- Nb2CS2 contact to monolayer ZrS3: ML-r2SCAN+rVV10 unrelaxed work of separation 0.29 J/m²